ML estimates for materials that may not exist.

Within ML-HSE06, on the structure from optB86b-vdW, rhombohedral S3SbSi in R-3, rhombohedral is found to have an ion-clamped dielectric constant from the HSE06 hybrid functional of 8.1.
orthorhombic HfMgSe3 in Cmc21, orthorhombic was studied in ML-hybrid DFT (HSE06), where its ε_∞ equals 6.99.
Within ML-hybrid DFT (HSE06), trigonal AgF6RhZn in P-31c, trigonal is found to have an ε_∞ of 2.60.
Ba7Rh(BO3)6 in R-3 was studied in ML-DFT (r2SCAN), where its electronic contribution to the dielectric constant from r2SCAN equals 3.77.
orthorhombic FNaO3W in Cmc21, orthorhombic was studied in ML-hybrid DFT (HSE06), where its ε_∞ equals 3.26.
Within ML-hybrid DFT (HSE06), InTaB2O6 in P4/nbm is found to have an ε_∞ of 3.70.
monoclinic GaO6ScTiZn in P2/m, monoclinic was studied in ML-DFT (r2SCAN), where its electronic contribution to the dielectric constant from r2SCAN equals 4.55.
Within ML-hybrid DFT (HSE06), hexagonal N7RbSc2Zn3Zr2 in P63/m, hexagonal is found to have an ε_∞ of 6.63.
Within ML-r²SCAN and r²SCAN+rVV10, tetragonal sodium hydrosulfide (NaSH) in P4/nmm, tetragonal is found to have an ε_∞ of 3.01.
tetragonal In8PbSe20Zn6 in I-4, tetragonal was studied in ML-r²SCAN and r²SCAN+rVV10, where its ε_∞ equals 7.72.
Within ML-DFT (r2SCAN), rhombohedral MgSi62Tc in R3m, rhombohedral is found to have an ε_∞ of 12.6.
MgNb2O6 in P21 was studied in ML-HSE06, on the structure from r²SCAN+U, where its ε_∞ equals 4.59.
Bi2O2(CN2) in P-3m1 was studied in ML-hybrid DFT (HSE06), where its ε_∞ equals 5.55.
Within ML-DFT (r2SCAN), TlBiCr2O8 in P-3 is found to have an ε_∞ of 4.17.
orthorhombic phosphorus pentoxide (P2O5) in Pnma, orthorhombic was studied in ML-r²SCAN and r²SCAN+rVV10, where its ε_∞ equals 2.59.
Within ML-hybrid DFT (HSE06), tetragonal ordered CdSe0.5Te0.5 in I-42d, tetragonal is found to have an ε_∞ of 6.67.
Within ML-hybrid DFT (HSE06), monoclinic NbO6PbTa in Cm, monoclinic is found to have an ε_∞ of 4.81.
Within ML-hybrid DFT (HSE06), AlHf3N5 in Cm is found to have an ε_∞ of 6.53.
orthorhombic As3In5Li2Te4 in Cmc21, orthorhombic was studied in ML-hybrid DFT (HSE06), where its ε_∞ equals 8.4.
Na2MnCu2SiSe5 in Pmn21 was studied in ML-DFT (r2SCAN), where its electronic contribution to the dielectric constant from r2SCAN equals 6.13.
Within ML-r²SCANh, LaScNi2Bi2 in P-4m2 is found to have an ε_∞ of 18.2.
Within ML-hybrid DFT (HSE06), Rb4Na2Ge9Te14O7 in Cmcm is found to have an ε_∞ of 5.10.
rhombohedral ordered Mg0.2Cd0.8Se in R3m, rhombohedral was studied in ML-r²SCAN and r²SCAN+rVV10, where its ε_∞ equals 5.90.
Within ML-hybrid DFT (HSE06), triclinic Ca2Hf5O12 in P-1, triclinic is found to have an ε_∞ of 3.82.
orthorhombic Cu2LaO12Sm3Ti2 in Pmmm, orthorhombic was studied in ML-hybrid DFT (HSE06), where its ε_∞ equals 5.06.
Within ML-hybrid DFT (HSE06), triclinic Ba4Co3O20Ru4Tl in P1, triclinic is found to have an ε_∞ of 6.09.
MgSe in P63mc was studied in ML-hybrid DFT (HSE06), where its ε_∞ equals 4.22.
Be2Ag3SbO6 in C2/m was studied in ML-DFT (r2SCAN), where its ε_∞ equals 5.03.
triclinic S13Sr8Te3Zn8 in P-1, triclinic was studied in ML-HSEsol, where its ε_∞ equals 5.25.
Within ML-r²SCAN+U and HSE06, trigonal CaF6NiSr in P-31c, trigonal is found to have an ε_∞ of 2.06.
Within ML-hybrid DFT (HSE06), orthorhombic LaPS3 in Pna21, orthorhombic is found to have an ε_∞ of 6.42.
monoclinic Al3NbSe4Te5V2 in Cc, monoclinic was studied in ML-hybrid DFT (HSE06), where its ε_∞ equals 8.2.